{"formula": "amorphous Al2O3-Y2O3-Sc2O3 (26 mol% Y2O3 and 13 mol% Sc2O3, balance Al2O3)", "xc": "ML-r2SCAN", "remark": "a learned potential made the glass", "estimated band gap including tail states [eV]": 4.24}
{"formula": "amorphous SiO2-Y2O3 (molar ratio 82.4:17.6)", "xc": "ML-HSE06", "remark": "a learned potential made the glass", "estimated band gap including tail states [eV]": 5.84}
{"formula": "amorphous SiO2-Al2O3-MgO (molar ratio 51.5:19.8:28.7)", "xc": "ML-HSE06", "remark": "a learned potential made the glass", "estimated band gap including tail states [eV]": 5.42}
{"formula": "amorphous SiO2-SrO (molar ratio 89:11)", "xc": "ML-HSE06", "remark": "a learned potential made the glass", "estimated band gap including tail states [eV]": 5.56}
{"formula": "amorphous La2O3-SiO2-Ta2O5-TiO2 (molar ratio 28.9:56.4:5.4:9.4)", "xc": "ML-HSE06", "remark": "a learned potential made the glass", "estimated band gap including tail states [eV]": 5.11}
{"formula": "amorphous Si78Y22 oxynitride with 9% N", "xc": "ML-r2SCAN", "remark": "a learned potential made the glass", "estimated band gap including tail states [eV]": 4.08}
{"formula": "amorphous Se50Ga41Ge9", "xc": "ML-r²SCAN+D3", "remark": "a learned potential made the glass", "estimated electronic band gap ignoring tail states [eV]": 1.88}
{"formula": "amorphous Te57Ge23Sb20", "xc": "ML-HSE06", "remark": "a learned potential made the glass", "estimated electronic band gap ignoring tail states [eV]": 1.21}
{"formula": "amorphous Ge0.88La0.12O1.41N0.35", "xc": "ML-r2SCAN", "remark": "a learned potential made the glass", "estimated band gap including tail states [eV]": 2.84}
{"formula": "amorphous Si74Ta14La7Ti5 oxynitride with 5% N", "xc": "ML-r2SCAN", "remark": "a learned potential made the glass", "estimated band gap including tail states [eV]": 3.07}
{"formula": "amorphous Si14Te11Se62S13", "xc": "ML-HSE06", "remark": "a learned potential made the glass", "estimated electronic band gap ignoring tail states [eV]": 2.19}
{"formula": "amorphous Si73Ta27 oxynitride with 37% N", "xc": "ML-r2SCAN", "remark": "a learned potential made the glass", "estimated band gap including tail states [eV]": 2.36}